Within ML-HSE06 hybrid DFT, La2Be2SbAsO2 in P2/m, #10 is found to have an estimated E_g of 0.98 eV.
Na4BiPu3S8 in R-3m, #166 was studied in ML-DD-RSH-CAM with spin-orbit coupling, where its estimated E_g equals 2.86 eV.
CuInZrTe4 in Pc, #7 was studied in ML-HSE06 hybrid DFT, where its estimated E_g equals 0.61 eV.
Cs2BaAs4O12 in I-4, #82 was studied in ML-HSE06 hybrid DFT, where its estimated E_g equals 5.57 eV.
Tl4Ru2OCl10 in I4/mmm was studied in ML-HSEsol, where its estimated E_g equals 1.47 eV.
Sr2AuIrN4 in P-1, #2 was studied in ML-HSE06 hybrid DFT, where its estimated E_g equals 0.43 eV.
Cs2TlInO4 in I-4, #82 was studied in ML-HSE06 hybrid DFT, where its estimated E_g equals 2.52 eV.
Within ML-HSE06 hybrid DFT, TcMoC4S8 in P-6m2, #187 is found to have an estimated E_g of 1.18 eV.
CaZrNb2O8 in P2 was studied in ML-HSE06 hybrid DFT, where its estimated E_g equals 5.10 eV.
Within ML-HSE06 hybrid DFT, Nb3Sb3Te4 in I-42m, #121 is found to have an estimated E_g of 0.53 eV.
Within ML-HSE06 hybrid DFT, C9H9N5O in C2/m, #12 is found to have an estimated E_g of 3.89 eV.
Within ML-HSE06 hybrid DFT, OsNpF6 in Fm-3m, #225 is found to have an estimated E_g of 1.94 eV.
Within ML-HSE06 hybrid DFT, Sr4CaSiAgSn9Pd2 in P4/nmm, #129 is found to have an estimated E_g of 0.00 eV.
BaAl2Te4 in P4/nbm was studied in ML-HSE06 hybrid DFT, where its estimated E_g equals 2.25 eV.
Within ML-HSE06 hybrid DFT, HfTi3Si3 in Cmcm, #63 is found to have an estimated E_g of 0.00 eV.
Within ML-HSE06 hybrid DFT, Sr4Ca2Sn2Mg3NiW4O24 in P-1 is found to have an estimated E_g of 2.58 eV.
Li8CaTl2Bi4 in Pmma, #51 was studied in ML-HSE06 hybrid DFT, where its estimated E_g equals 0.00 eV.
Within ML-HSE06 hybrid DFT, La17GdO24ICl5 in P1, #1 is found to have an estimated E_g of 4.38 eV.
Within ML-HSE06 hybrid DFT, Hf5Th15Te12As4Ru3 in P3m1, #156 is found to have an estimated E_g of 0.00 eV.
Mn10Sb4O3 in I4/mmm, #139 was studied in ML-HSE06 hybrid DFT, where its estimated E_g equals 0.05 eV.
Within ML-HSE06 hybrid DFT, Zr2CoRhBi2 in Pm, #6 is found to have an estimated E_g of 1.26 eV.
Within ML-GW (G₀W₀@r²SCAN), Cd4SbAsO9 in Aea2 is found to have an estimated E_g of 2.57 eV.
Within ML-HSE06+D3, In2Al3BiS4 in R3m is found to have an estimated E_g of 0.43 eV.
Within an ML model of an optimally tuned hybrid with spin-orbit coupling, La4CuGe4Te2S12 in P-1, #2 is found to have an estimated E_g of 1.57 eV.
Ca3P2O6 in P-1, #2 was studied in ML-HSE06 hybrid DFT, where its estimated E_g equals 4.23 eV.
Within ML-HSE06 hybrid DFT, Mn4O11 in Pc, #7 is found to have an estimated E_g of 1.63 eV.
C24H26N6O4 in P-1, #2 was studied in ML-HSE06 hybrid DFT, where its estimated E_g equals 3.43 eV.
InS in I4/mmm was studied in ML-GW (G₀W₀@r²SCAN), where its estimated E_g equals 0.77 eV.
Within ML-HSE06 hybrid DFT, KSrCrBr6 in P-31c, #163 is found to have an estimated E_g of 3.41 eV.
Within ML-HSE06 hybrid DFT, Li12Ge4Te9S3 in P63mc is found to have an estimated E_g of 1.92 eV.
Within ML-HSE06 hybrid DFT, LiScTe2 in P-3m1, #164 is found to have an estimated E_g of 1.12 eV.
Y2CuHfO6 in Pca21 was studied in ML-HSE06 hybrid DFT, where its estimated E_g equals 3.19 eV.